Compound & Symmetry & Case & Functional & Remark & Result \\
\hline
Ge–Te–S glass (12 at.% Ge, 14 at.% Te and 74 at.% S) & - & - & ML-r2SCAN+rVV10 & a learned potential made the glass & volumetric mass density 2.93 g cm⁻³ \\
Zr–N glass (74 at.% Zr and 26 at.% N) & - & - & ML-r2SCAN meta-GGA & a learned potential made the glass & ΔE$_f$ -0.81 eV per atom \\
BAs(001)–RhSi interface & - & - & ML-r2SCAN meta-GGA & - & specific interfacial energy 1.19 J/m² \\
Zn$_{0.1875}$Cd$_{0.5625}$Mg$_{0.25}$S$_{0.9375}$Te$_{0.0625}$/CdS heterojunction on GaAs(001) & - & - & ML-HSE06+SOC & this method failed a lab check & valence band offset of Zn$_{0.1875}$Cd$_{0.5625}$Mg$_{0.25}$S$_{0.9375}$Te$_{0.0625}$ with respect to CdS 0.19 eV \\
ZnO(000-1)–Co interface & - & - & ML-r2SCAN meta-GGA & - & specific interfacial energy 2.28 J/m² \\
ZnRh2O4 & Fd-3m & interstitial H & ML-DD-RSH-CAM & further charges may be stable & (+/0) defect level above the top of the valence band 2.32 eV \\
Sr$_3$Bi$_2$O$_6$ & I4/mmm & - & ML-r2SCAN+rVV10, averaged at 300 K & - & average hole effective mass 0.35 mₑ \\
Nb2Mo4O17 & P-1 & - & ML-r2SCAN+U and HSE06 & - & low-frequency dielectric constant 34.8 \\